Machine-learning estimates

Calculations on Zn6Mn5Ge3O14 in P1 with ML-r²SCAN yield a predicted band gap of 0.66 eV.
With ML-r²SCAN, we obtain for Ti3V6In6GeC4 in P3m1 a predicted band gap of 0.00 eV.
Calculations on NiPtTaO6 in P4_2nm with ML-r2SCAN+rVV10 yield a predicted band gap of 0.00 eV.
With ML-r²SCAN, we obtain for Zn2SeS in Pna21 a predicted band gap of 2.36 eV.
With ML-r²SCAN, we obtain for La2CuAg in Pmc2_1 a predicted band gap of 0.00 eV.
With ML-r²SCAN, we obtain for K2NaLaTc2O10 in P-4m2 a predicted band gap of 1.95 eV.
Calculations on Ta5Ru6Al in Immm with ML-r²SCAN yield a predicted band gap of 0.00 eV.
With ML-r2SCAN+rVV10, we obtain for AgH13C12N8O4 in P-1 a predicted band gap of 2.49 eV.
Calculations on Au3Sn2Bi in P2_1/m with ML-r²SCAN yield a predicted band gap of 0.00 eV.
Calculations on La2Rh4Sb3As in P-4m2 with ML-r²SCAN yield a predicted band gap of 0.00 eV.
Calculations on Rb2Pt2Pb in I4mm with ML-optB86b-vdW yield a predicted band gap of 0.00 eV.
With ML-r²SCAN, we obtain for Nb5Ga6Mo5N2 in P-62m a predicted band gap of 0.00 eV.
Calculations on N10H9BrRu in P21/m with ML-r2SCAN+rVV10 yield a predicted band gap of 2.88 eV.
Calculations on MgZr5Ru6 in Immm with ML-r²SCAN yield a predicted band gap of 0.00 eV.
Calculations on LaCa4Sc2 in P1 with ML-r²SCAN yield a predicted band gap of 0.00 eV.
With ML-r²SCAN, we obtain for BaZnO in C2/m a predicted band gap of 0.00 eV.
With ML-r²SCAN, we obtain for Au3PtO7 in Cmcm a predicted band gap of 0.00 eV.
With ML-r²SCAN, we obtain for In3Sn in Cmcm a predicted band gap of 0.00 eV.
With ML-r²SCAN, we obtain for ZnPa2O6 in P-31m a predicted band gap of 3.17 eV.
With ML-r²SCAN, we obtain for V5ReGa2 in P-4m2 a predicted band gap of 0.00 eV.
Calculations on NaMn4H2Cl14 in Imm2 with ML-r2SCAN+U+rVV10 yield a predicted band gap of 0.06 eV.
Calculations on IrV2O7 in P-1 with ML-r2SCAN+rVV10 yield a predicted band gap of 0.00 eV.
With ML-r2SCAN+rVV10, we obtain for C6H5ClHf2 in P2_1/c a predicted band gap of 1.32 eV.
Calculations on La4CoSn2 in C2/m with ML-r²SCAN yield a predicted band gap of 0.00 eV.